Estimated by a model fitted to DFT

Pm-3m TaIr3(100) on I41/amd WB(112) by ML-predicted r²SCAN+rVV10 => work of interfacial separation 5.34 J/m^2
R-3 La4Ti3O12(0001) on P-3m1 CaMg2Bi2(0001) by ML-predicted r²SCAN+rVV10 => work of interfacial separation 1.12 J/m^2
Ti (0001) [P63/mmc] on ZnFe2O4 (111) [Fd-3m] by ML-predicted r²SCAN+rVV10 (remark: this method failed a lab check: work of separation) => work of interfacial separation 4.3 J/m^2
Fd-3m LiZn(111) on I4/m Ti5Te4(110) by ML-predicted r²SCAN+rVV10 => work of interfacial separation 0.86 J/m^2
Pb (111)–Mo2N (101) interface by ML-predicted r²SCAN+rVV10 (remark: this method has passed no lab check, and failed one on pairs that react) => work of separation (WoS) 1.7 J/m^2
Fm-3m Cu(111) on Fm-3m ThN(110) by ML-predicted r²SCAN+rVV10 => work of interfacial separation 2.28 J/m^2
NiTe2 (0001) [P-3m1] on ScPt3 (111) [Pm-3m] by ML-predicted r²SCAN+rVV10 => work of interfacial separation 1.96 J/m^2
PtTe2 (0001) [P-3m1] on Co2Al9 (011) [P21/c] by ML-predicted r²SCAN+rVV10 => work of interfacial separation 1.02 J/m^2
MoN (10-11) [P63mc] on Ga (001) [Cmce] by ML-predicted r²SCAN+rVV10 => work of interfacial separation 2.03 J/m^2
Si (110) [Fd-3m] on ZnSiAs2 (110) [I-42d] by ML-predicted r²SCAN+rVV10 => work of interfacial separation 2.52 J/m^2
LaPb3 (100) [Pm-3m] on Pb (100) [Fm-3m] by ML-predicted r²SCAN+rVV10 => work of interfacial separation 1.28 J/m^2
Nb (110) [Im-3m] on TlBiTe2 (0001) [R-3m] by ML-predicted r²SCAN+rVV10 (remark: this method failed a lab check: work of separation) => work of interfacial separation 1.77 J/m^2
P63/mmc Re(10-10) on P6/mmm TaB2(10-11) by ML-predicted r²SCAN+rVV10 => work of interfacial separation 4.35 J/m^2
KTbS2 (10-14) [R-3m] on LaCuOSe (100) [P4/nmm] by ML-predicted r²SCAN+rVV10 => work of interfacial separation 1.03 J/m^2
Mo (110) [Im-3m] on BaCO3 (001) [Pnma] by ML-predicted r²SCAN+rVV10 (remark: this method failed a lab check: work of separation) => work of interfacial separation 0.45 J/m^2
YZn (100) [Pm-3m] on Mo3Si (110) [Pm-3n] by ML-predicted r²SCAN+rVV10 => work of interfacial separation 3.93 J/m^2